All values below are estimates from a machine-learned model of what the named method would give, not calculations or measurements. Some random noise has been added.

The table lists the surrogate r2SCAN interface segregation energy for B occupying one Si site at the interface between Gd3Si5 and Si(110) (remark: an idealized interface) as -1.4 eV.
The table lists the surrogate r2SCAN segregation energy (negative when the best interface site is more stable than a site inside the semiconductor) for the N_Si substitutional defect at the Si(110) face beneath a layer of VN (remark: an idealized interface) as about -2.08 eV.
In the case of the Mg-on-Ge substitution placed at the YCu2 (relaxed from COD 2310298)-on-Ge(100) interface (remark: an idealized interface), the solute segregation energy (energy with the dopant at its preferred interface site less that with it in the semiconductor) from surrogate r2SCAN is about -2.57 eV.
This section concerns a single Ru interstitial where LaH2 meets Si(111) (remark: an idealized interface), whose interfacial dopant segregation energy in surrogate r2SCAN is -1.0 eV.
For the Mg_Si substitutional defect at an interface site in the In/Si(110) stack (remark: an idealized interface), the interfacial segregation energy expected from surrogate r2SCAN is -1.8 eV.
The interface segregation energy (referenced to the dopant inside the semiconductor, negative if the best interface site attracts it) that surrogate r2SCAN assigns to the In0.9P0.1O1.6/Si(100) interface with an extra Al atom between lattice sites (remark: an idealized interface; a learned potential made the glass) is -6.99 eV.
The surrogate r2SCAN number for the bulk-to-interface transfer energy (dopant energy at the best interface site minus that in the semiconductor) of a single Nb interstitial where Pd (fcc) meets Si(111) (remark: an idealized interface) is about -2.19 eV.
With surrogate r2SCAN, the segregation energy for one Ti atom in an interstitial position at the plane of contact between Ta0.7La0.3O2.2 and Si(100) (remark: an idealized interface; a learned potential made the glass) is about -1.2 eV.
With the surrogate r2SCAN functional, the bulk-to-interface transfer energy (dopant energy at the best interface site minus that in the semiconductor) for the Sb-on-Si substitution at the plane of contact between Cr3Ge and SiGe(100) (remark: an idealized interface) works out to -0.69 eV.
We consider B substituting for Si at the interface between Ir (fcc) and SiGe(110) (remark: an idealized interface), for which the surrogate r2SCAN interfacial dopant segregation energy is about -1.59 eV.
As for the CaSi/Ge(100) heterointerface hosting one Na atom in an interstitial position (remark: an idealized interface), the segregation energy (negative when the best interface site is more stable than a site inside the semiconductor) with surrogate r2SCAN comes out at about -1.1 eV.
The surrogate r2SCAN prediction for the interface segregation energy (referenced to the dopant inside the semiconductor, negative if the best interface site attracts it) of Co at an interstitial site at the interface of SiGe(100) with an overlayer of RhSi (FeSi type) (remark: an idealized interface) is about -2.22 eV.
For the Mg/Si(110) heterointerface hosting the Be-on-Si substitution (remark: an idealized interface), surrogate r2SCAN gives the best-site segregation energy (interface minus semiconductor interior) as about -1.1 eV.
The short answer is that the surrogate r2SCAN interface segregation energy (referenced to the dopant inside the semiconductor, negative if the best interface site attracts it) for the Ti_i defect at the interface that Ge(111) forms with ScGe (remark: an idealized interface) is about -1.8 eV.
The dopant segregation energy (positive if the dopant prefers the semiconductor interior to every interface site) obtained with surrogate r2SCAN for interstitial C where SrSi (relaxed from COD 1538529) meets Ge(100) (remark: an idealized interface) is -2.4 eV.
